Sc6Ti2N7 in P3m1 was studied in ML-r2SCAN meta-GGA, where its bulk modulus equals 200 GPa.
Within ML-r2SCAN with HSE06 band edges, the point defect Li_Sr in tetragonal strontium gallium tantalate in I4/m, #87 (remark: further charges may be stable) is found to have a transition level above valence band (+1/0) of 0.58 eV.
S in Pt at 700 K was studied in ML-r2SCAN meta-GGA, where its free energy of segregation to grain boundaries equals -1.18 eV.
tetragonal Sc3Pd4PtAu8(112) surface in I4/mmm, #139 was studied in ML-r2SCAN meta-GGA, where its work function equals 4.55 eV.
La2Sm3P5O20 in I41/a was studied in ML-r2SCAN meta-GGA, where its hole mass equals 9.4 m_e.
Within ML-r2SCAN meta-GGA, orthorhombic MgSc2O4(110) surface in Pbcm, #57 (from the bulk band edges) is found to have an ionization potential of 5.90 eV.
Within ML-r2SCAN meta-GGA, triclinic CaLa4Sb4Te in P1, #1 is found to have a formation energy of -1.57 eV/atom.
orthorhombic K2TiTe3(100) surface in Cmce, #64 was studied in ML-r2SCAN+rVV10, where its surface energy equals 0.24 J/m2.
Within ML-r2SCAN+rVV10, a-HfLaZrOx (Hf:La:Zr = 46:36:18) (remark: a learned potential made the glass) is found to have a density of 7.49 g/cm³.
Within ML-r2SCAN+rVV10, a-Ge–Sb–Te–Se (27 at.% Ge, 12 at.% Sb, 20 at.% Te and 41 at.% Se) (remark: a learned potential made the glass) is found to have a formation energy of -0.10 eV/atom.
nickel disilicide (110) with an AgMg (110) overlayer was studied in ML-r2SCAN+rVV10 (remark: this method failed a lab check), where its work of separation equals 2.06 J/m².
Within ML-r2SCAN+rVV10, a LaCd (100)/SrSi6N8 (100) junction (remark: this method failed a lab check) is found to have a work of separation of 2.79 J/m².
Within ML-r2SCAN+rVV10, monoclinic KIn3Cl6 in P2_1/c, #14 is found to have an electron effective mass of 1.83 m_e.
Within an ML model of a dielectric-dependent hybrid + spin-orbit coupling, the junction between β-Al1.25In0.25Ga0.5O3 and β-Al1.5In0.5O3 on β-Al1.5Ga0.5O3(010) (remark: this method failed a lab check) is found to have an electron barrier from the first layer into the second of 0.02 eV.
tetragonal KLi2NbO4 in I-42m, #121 was studied in ML-r2SCAN+rVV10, where its electron effective mass equals 1.20 m_e.
triclinic Tl2SnAs2O6 in P1, #1 was studied in ML-r2SCAN meta-GGA, where its electron effective mass equals 0.83 m_e.
rhombohedral Li4Y3ScS8 in R-3m, #166 was studied in ML-r2SCAN meta-GGA, where its static dielectric constant equals 21.5.
Within ML-r2SCAN meta-GGA, trigonal Ba3Pt2ScS9 in P-3m1, #164 is found to have an estimated band gap of 0.00 eV.
The (111) surface of MnOs3 in Pm-3m was studied in ML-r2SCAN meta-GGA, where its work function equals 5.10 eV.
Within ML-HSE06 hybrid DFT, the point defect Be_B in rhombohedral YBi(BO3)2 in R-3, #148 (remark: further charges may be stable) is found to have a transition level above valence band (0/-1) of 0.57 eV.
orthorhombic Zr3TaO4(010) surface in Cmmm, #65 was studied in an ML model of the study of adsorption in HSE06 (starting from r2SCAN's structures), where its adsorption energy of OH by HSE06 equals -1.57 eV.
a-Mg–Te–S (5 at.% Mg, 55 at.% Te and 40 at.% S) was studied in ML-r2SCAN+rVV10 (remark: a learned potential made the glass), where its Young's modulus equals 18.8 GPa.
Within ML-r2SCAN meta-GGA, rhombohedral CaCuAu4Ga2 in R-3m, #166 is found to have an estimated band gap of 0.00 eV.
a-Nb–Ge–Te–Se (22 at.% Nb, 5 at.% Ge, 67 at.% Te and 6 at.% Se) was studied in an ML model of a learned potential, where its density equals 5.22 g/cm³.